Machine-learning estimates, not calculations

polar orthorhombic HfO2 [Pca21], interstitial Fe next to interstitial Fe
functional: surrogate HSE06
binding energy (positive if they attract) (Fermi level at the conduction band's bottom): 0.18 eV

rutile SnO2, Hf-on-Sn substitution in the first coordination shell of Lu at a site normally held by Sn
functional: ML-predicted HSE06
defect-pair binding energy for Hf_Sn(0) + Lu_Sn(0) → Hf_Sn–Lu_Sn(0): 0.35 eV

HfZrO4 [Pc], nearest-neighbor pair of Na on the Hf site and La substituting for Hf, an ordered alloy
functional: ML-estimated HSE06
binding energy (positive if they attract) (La_Hf(0) + Na_Hf(0) → La_Hf–Na_Hf(0)): 0.8 eV

monoclinic ZrO2, Cu_i-Cu_i pair
functional: ML-predicted HSE06
remark: shallow levels aren't counted
ε(+2/0) referenced to the valence band edge: 4.25 eV

anatase TiO2, substitutional C on the O site paired with I on the O sublattice at nearest-neighbour distance
functional: ML-predicted HSE06
remark: shallow levels aren't counted
position of the +2/+1 level above the VBM: 3.18 eV

monoclinic Ga2O3, complex of one Ba atom in place of a host Ga atom and a single Sc atom replacing Ga at nearest-neighbour separation
functional: ML-HSE06
complex binding energy, Ba_Ga(-1) + Sc_Ga(0) → Ba_Ga–Sc_Ga(-1): 0.12 eV

α-Al2O3, La at a site normally held by Al paired with the Cu_i defect at nearest-neighbour distance
functional: ML-HSE06
binding energy of the +1 complex: 0.31 eV

β-Si3N4, As_N substitutional defect in the first coordination shell of a single Si vacancy
functional: ML-estimated HSE06
remark: shallow levels aren't counted
energy of the +2/0 transition above the valence band top: 1.44 eV

In2O3 [Ia-3], interstitial He diffusion, bixbyite, charge +2
functional: estimated r2SCAN
energy barrier for diffusion (excluding formation): 1.35 eV

zinc-blende ZnTe, interstitial Na beside P on the Zn site
functional: ML-estimated HSE06
association energy for P_Zn(-1) + Na_i(+1) → P_Zn–Na_i(0): 0.69 eV

CuAu-type InGaAs2, nearest-neighbour configuration of one Zn atom in place of a host Ga atom and a single Ca atom replacing In, an ordered alloy
functional: estimated HSE06
remark: shallow levels aren't counted
ε(-1/-2) above the valence band maximum: 0.26 eV

C [Fd-3m], extra H atom between lattice sites next to B substituting for C
functional: ML-predicted HSE06
neutral complex dissociation energy: 3.61 eV

3C-SiC, chlorine on the carbon site paired with fluorine at a silicon site
functional: ML-predicted HSE06
remark: shallow levels aren't counted
thermodynamic charge transition level (+4/+3) from the valence band: 0.02 eV

rhombohedral LaAlO3 [R-3c], first-neighbour pair formed by the C-on-La substitution and a single Hf atom replacing Al
functional: ML-predicted HSE06
Fermi-level-dependent binding energy at mid-gap: 0.52 eV

α-quartz SiO2, F-on-O substitution directly beside a single Fe atom replacing Si
functional: ML-HSE06
remark: shallow levels aren't counted
CBM-referenced depth of ε(0/-2): 1.34 eV

c-Si, C interstitial directly beside the Li interstitial
functional: surrogate HSE06
binding energy (positive if they attract) (C_i(-1) + Li_i(+1) → C_i–Li_i(0)): 1.21 eV